1. crystalline Ti<sub>3</sub>TaN<sub>4</sub>–HfO<sub>2</sub> interface: ML-r2SCAN (remark: a learned potential made the glass; this method failed a lab check) effective work function 3.65 eV
2. Ca2Ir3Al9 (Cmcm): ML-r2SCAN plasma frequency 3.24 eV
3. cesium bismuth oxide (CsBiO<sub>3</sub>) (P6<sub>3</sub>/mmc): ML-r2SCAN and HSE06 static dielectric constant 9.9
4. a-Ba<sub>28.4</sub>Si<sub>16</sub>O<sub>46.2</sub>N<sub>9.5</sub>: ML-r2SCAN (remark: a learned potential made the glass) formation energy -2.67 eV/atom